Estimates, from a fitted model

Table. ML-estimated bulk modulus [GPa].
La₀.₂Ce₀.₈O₁.₈₈₅, 180
CaSmIO2, 54
Y₁.₇In₀.₃O₃, 150
Mo₂Al₂P, 180
Bi0.5Sn0.5, 45
Cd₆Si₇Ni₁₆, 150
Ge₃As₂, 50
Zn₀.₇₄Fe₀.₁₇₂₈Cu₀.₀₀₇₂Cd₀.₀₈Al₂O₄ (Fd3̄m, no. 227), 210
OsAuO₃, 140
DySiRu, 130
Ba(RuB3)4, 220
Ga₆Zn₃La₄Si₆O₃₀, 120
KHI₂, 11
NiGaTb, 90
Sb₃SBr, 27
palladium sulfite (P2₁/m, no. 11), 24
Mg₀.₅Fe₀.₅O, 150
Ba₀.₇₅Eu₀.₂₅ (Im3̄m, no. 229), 10
Fe₂NbTaO₈ (P4₂/mnm, no. 136), 210
Mo6S8Si, 90
RuAs₃, 130
ZnTeSe₄, 27
nickel dihydride, 140
Co3P, 200